Machine-learning estimates, not calculations

At the surrogate r2SCAN+rVV10 level, Nb5Ge3(101)/BaAg5(0001) shows a separation work of 2.2 J/m2.
According to surrogate r2SCAN+rVV10, NiGe(001)/SrCu2O2(100) (remark: this method failed a lab check: work of separation) has a separation work of 1.6 J/m2.
At the surrogate r2SCAN+rVV10 level, Co2MnGe(110)/CeO2(110) (remark: this method failed a lab check: work of separation) shows a separation work of 2.3 J/m2.
According to surrogate r2SCAN+rVV10, TiS3(10-1)/Na3Sb(10-10) has a separation work of 0.5 J/m2.
At the surrogate r2SCAN+rVV10 level, Ti(10-10)/Li2CeP2(10-11) (remark: this method failed a lab check: work of separation) shows a separation work of 2.8 J/m2.
According to surrogate r2SCAN+rVV10, CuAu(101) on NiGe(011) (MnP structure) (remark: this method has passed no lab check, and failed one on pairs that react) has an ideal work of separation (W_sep) of 2.1 J/m2.
According to surrogate r2SCAN+rVV10, Ga(010) on top of Ti2N(111) (remark: this method has passed no lab check, and failed one on pairs that react) has an ideal work of separation (W_sep) of 2.4 J/m2.
According to surrogate r2SCAN+rVV10, CoGa(111)/InSe(0001) (P63/mmc) (remark: this method failed a lab check: work of separation) has a separation work of 1.5 J/m2.